Compound, Theory, Remark, Work of separation W_sep [J m⁻²]
Sb(0001) on Ti-ended Ti2SC(0001) (211 MAX structure), ML-r²SCAN+rVV10, this method failed a lab check, 2.2
Pt3Sn (111) on a Ti-terminated 211 MAX-type Ti2AlC (0001) substrate, ML-r²SCAN+rVV10, this method failed a lab check, 5.1
Mo (110) on a C40-type TaSi2 (11−21) substrate, ML-r²SCAN+rVV10, this method failed a lab check, 4.6
Cu (111) on a TiAl-terminated antiperovskite-type Ti3AlN (001) substrate, ML-r²SCAN+rVV10, this method failed a lab check, 3.2